ML estimates for materials that may not exist

BaCo₂GeO₆ (space group #139) / ML-r2SCAN+U / CBM effective mass: 3.5 mₑ